At the ML-r2SCAN+rVV10 level, CaSnTe2 in P4/nmm shows a κph,min of 0.445 W m⁻¹ K⁻¹.
At the ML-r²SCAN level, V3Tc4Ga in Pmmm (remark: probably metallic, and in good metals electrons carry most of the heat) shows a κph,min of 1.32 W m⁻¹ K⁻¹.
According to ML-r2SCAN+rVV10, La5GeTe5 in C2/m (remark: probably metallic, and in good metals electrons carry most of the heat) has a κph,min of 0.407 W m⁻¹ K⁻¹.
At the ML-r²SCAN level, Ag2GeS3 in Cmc2_1 shows a κph,min of 0.514 W m⁻¹ K⁻¹.
According to ML-r²SCAN, ThZn4 in P4/mbm (remark: probably metallic, and in good metals electrons carry most of the heat) has a κph,min of 0.714 W m⁻¹ K⁻¹.
According to ML-r²SCAN, Al16InGa3MoRu3 in P4/mmm (remark: probably metallic, and in good metals electrons carry most of the heat) has a κph,min of 1.25 W m⁻¹ K⁻¹.
According to ML-r²SCAN, Ce2Zn2Te in P-6m2 (remark: probably metallic, and in good metals electrons carry most of the heat) has a κph,min of 0.512 W m⁻¹ K⁻¹.
At the ML-r²SCAN level, ordered Hf1.5Zr0.5Zn in P4/mmm (remark: probably metallic, and in good metals electrons carry most of the heat) shows a κph,min of 0.658 W m⁻¹ K⁻¹.
At the ML-r²SCAN level, Sc5TiPt6 in Pbcn (remark: probably metallic, and in good metals electrons carry most of the heat) shows a κph,min of 0.662 W m⁻¹ K⁻¹.
At the ML-r²SCAN level, Sc9Sn3C2 in P-3m1 (remark: probably metallic, and in good metals electrons carry most of the heat) shows a κph,min of 0.96 W m⁻¹ K⁻¹.
According to ML-r2SCAN+rVV10, Sr15Sb6S4O2 in Pmn2_1 has a κph,min of 0.514 W m⁻¹ K⁻¹.
At the ML-r²SCAN level, Y3Zr in Imm2 (remark: probably metallic, and in good metals electrons carry most of the heat) shows a κph,min of 0.518 W m⁻¹ K⁻¹.
According to ML-r²SCAN, La8As3P3S in R-3m (remark: probably metallic, and in good metals electrons carry most of the heat) has a κph,min of 0.578 W m⁻¹ K⁻¹.
According to ML-r2SCAN+rVV10, Ca22Si2Sb11As6 in P-1 has a κph,min of 0.563 W m⁻¹ K⁻¹.
At the ML-r²SCAN level, LiEuB4O12 in C2/c shows a κph,min of 1.28 W m⁻¹ K⁻¹.
At the ML-r²SCAN level, Rh3SbTe in R3c (remark: probably metallic, and in good metals electrons carry most of the heat) shows a κph,min of 0.692 W m⁻¹ K⁻¹.
At the ML-r2SCAN+U level, MnZr4(AsO4)6 in R-3 shows a κph,min of 1.10 W m⁻¹ K⁻¹.
At the ML-r²SCAN level, BaHf5SnAu6 in Pm (remark: probably metallic, and in good metals electrons carry most of the heat) shows a κph,min of 0.472 W m⁻¹ K⁻¹.
At the ML-r²SCAN level, SrLaNiZn in Amm2 (remark: probably metallic, and in good metals electrons carry most of the heat) shows a κph,min of 0.386 W m⁻¹ K⁻¹.
At the ML-r²SCAN level, La2RuPdGe2 in P-4m2 (remark: probably metallic, and in good metals electrons carry most of the heat) shows a κph,min of 0.576 W m⁻¹ K⁻¹.
According to ML-r²SCAN, Pt4Al in I4/m (remark: probably metallic, and in good metals electrons carry most of the heat) has a κph,min of 0.742 W m⁻¹ K⁻¹.
According to ML-r²SCAN, Rh3In2Te2 in R-3m (remark: probably metallic, and in good metals electrons carry most of the heat) has a κph,min of 0.637 W m⁻¹ K⁻¹.
According to ML-r²SCAN, YIrC in P-6m2 (remark: probably metallic, and in good metals electrons carry most of the heat) has a κph,min of 0.84 W m⁻¹ K⁻¹.
According to ML-r²SCAN, Ca2GdCu3O7 in Pmmm (remark: probably metallic, and in good metals electrons carry most of the heat) has a κph,min of 1.38 W m⁻¹ K⁻¹.
At the ML-r²SCAN level, Zr3Fe2Ga in P-3m1 (remark: probably metallic, and in good metals electrons carry most of the heat) shows a κph,min of 0.825 W m⁻¹ K⁻¹.
At the ML-r2SCAN+U level, BiSb2O5 in C2/c shows a κph,min of 0.617 W m⁻¹ K⁻¹.
At the ML-r²SCAN level, Ca2ScRhCl6 in P21/c shows a κph,min of 0.641 W m⁻¹ K⁻¹.
At the ML-r²SCAN level, Nb3W2Mo2 in R-3m (remark: probably metallic, and in good metals electrons carry most of the heat) shows a κph,min of 0.96 W m⁻¹ K⁻¹.
At the ML-r²SCAN level, Sc6Ta4Al6Ir5Rh3 in Pmmm (remark: probably metallic, and in good metals electrons carry most of the heat) shows a κph,min of 0.91 W m⁻¹ K⁻¹.
At the ML-r²SCAN level, Y3Ni2Pt3In in Amm2 (remark: probably metallic, and in good metals electrons carry most of the heat) shows a κph,min of 0.616 W m⁻¹ K⁻¹.
At the ML-r²SCAN level, V2MoRu in P4/mmm (remark: probably metallic, and in good metals electrons carry most of the heat) shows a κph,min of 1.35 W m⁻¹ K⁻¹.
According to ML-r²SCAN, SrRuGa2 in Cmcm (remark: probably metallic, and in good metals electrons carry most of the heat) has a κph,min of 0.577 W m⁻¹ K⁻¹.